Machine-learning estimates, not calculations

estimated r²SCAN+rVV10 predicts that tetragonal Sr3Ti2O7(001) with a tetragonal Nb5Se4(110) overlayer (remark: this method failed a lab check: work of separation) has an interfacial work of separation of 0.8 J/m2.

estimated r²SCAN+rVV10 gives cubic LaPt2(111) with a L12-ordered CuAu3(111) overlayer an interfacial work of separation of 2.82 J/m2.

estimated r²SCAN+rVV10 gives Fm-3m Co(110) on Pm-3n V3Sb(110) an interfacial work of separation of 5.49 J/m2.

estimated r²SCAN+rVV10 gives cubic InSb(100) with a hexagonal WC(10-10) overlayer (remark: this method failed a lab check: work of separation) an interfacial work of separation of 1.95 J/m2.

estimated r²SCAN+rVV10 predicts that cubic SrMg(100) with a MgCu2-type HfMo2(100) overlayer has an interfacial work of separation of 2.85 J/m2.

estimated r²SCAN+rVV10 gives orthorhombic CaCl2(010) with a hexagonal close-packed Lu(10-10) overlayer (remark: this method failed a lab check: work of separation) an interfacial work of separation of 0.8 J/m2.

estimated r²SCAN+rVV10 gives cubic Cu3NbS4(100) with a cubic SrPd2(100) overlayer (remark: this method failed a lab check: work of separation) an interfacial work of separation of 1.95 J/m2.

estimated r²SCAN+rVV10 predicts that hexagonal Mg(10-10) with an orthorhombic Pd2B(010) overlayer has an interfacial work of separation of 2.54 J/m2.

estimated r²SCAN+rVV10 gives Fm-3m Cu(110) on Fm-3m Fe3Al(110) an interfacial work of separation of 3.5 J/m2.

estimated r²SCAN+rVV10 gives rhombohedral KPrTe2(10-14) with a tetragonal Sr4As2O(001) overlayer an interfacial work of separation of 0.82 J/m2.

estimated r²SCAN+rVV10 predicts that tetragonal KrF2(112) with a t-HfO2(100) overlayer has an interfacial work of separation of 0.87 J/m2.

estimated r²SCAN+rVV10 predicts that orthorhombic PtO2(010) with a tetragonal CuInS2(110) overlayer has an interfacial work of separation of 1.33 J/m2.

estimated r²SCAN+rVV10 gives α-CaF2(111) with a cubic ZnSe(111)B overlayer an interfacial work of separation of 0.55 J/m2.

estimated r²SCAN+rVV10 predicts that Fm-3m Ir(100) on Fd-3m HfMo2(111) has an interfacial work of separation of 6.74 J/m2.

estimated r²SCAN+rVV10 gives cubic Ir(110) with a H-phase Ti2AlN(0001) overlayer an interfacial work of separation of 6.35 J/m2.

estimated r²SCAN+rVV10 predicts that cubic SrF2(111) with a monoclinic Ni3Sn4(20-1) overlayer (remark: this method failed a lab check: work of separation) has an interfacial work of separation of 0.37 J/m2.